# Learned estimates of DFT results for real and hypothetical materials

We ran ML-r2SCAN+U on trigonal F<sub>6</sub>SnVZn [#163] (remark: without LO-TO splitting) and found that its highest-frequency Γ mode without LO–TO splitting is 445 cm^-1.
We ran ML-r2SCAN+U on Ca2P2O7 [C2/m] (remark: without LO-TO splitting) and found that its highest-frequency Γ mode without LO–TO splitting is 1173 cm^-1.
When triclinic Ba<sub>4</sub>HeNa<sub>4</sub>Te<sub>6</sub> [#1] is calculated with ML-r2SCAN+rVV10 (remark: without LO-TO splitting), the highest-frequency Γ mode without LO–TO splitting is 223 cm^-1.
We ran ML-r2SCAN on Sr3Y2Ge3O12 [Ia-3d] (remark: without LO-TO splitting) and found that its highest-frequency Γ mode without LO–TO splitting is 786 cm^-1.
When monoclinic BeCaCdMgSe<sub>4</sub> [#8] is calculated with ML-r2SCAN+rVV10 (remark: without LO-TO splitting), the highest-frequency Γ mode without LO–TO splitting is 461 cm^-1.
When trigonal HfLa<sub>6</sub>S<sub>14</sub>Y<sub>2</sub> [#143] is calculated with ML-r2SCAN (remark: without LO-TO splitting), the highest-frequency Γ mode without LO–TO splitting is 349 cm^-1.
We ran ML-r2SCAN on hexagonal CCs<sub>2</sub>F<sub>2</sub>O<sub>3</sub>Pb<sub>2</sub>Te [#187] (remark: without LO-TO splitting) and found that its highest-frequency Γ mode without LO–TO splitting is 1622 cm^-1.
We ran ML-r2SCAN+U on rhombohedral CoLa<sub>4</sub>MnO<sub>12</sub>V<sub>2</sub> [#160] (remark: without LO-TO splitting) and found that its highest-frequency Γ mode without LO–TO splitting is 728 cm^-1.
When SrWNF5 [Pmn21] is calculated with ML-HSE06 (remark: without LO-TO splitting), the highest-frequency Γ mode without LO–TO splitting is 1108 cm^-1.
We ran ML-r2SCAN+rVV10 on orthorhombic BeS<sub>2</sub>Zn [#26] (remark: without LO-TO splitting) and found that its highest-frequency Γ mode without LO–TO splitting is 586 cm^-1.
When USeO5 [P21] is calculated with ML-r2SCAN (remark: without LO-TO splitting), the highest-frequency Γ mode without LO–TO splitting is 920 cm^-1.
When monoclinic DyO<sub>4</sub>Ta [#15] is calculated with ML-r2SCAN (remark: without LO-TO splitting), the highest-frequency Γ mode without LO–TO splitting is 813 cm^-1.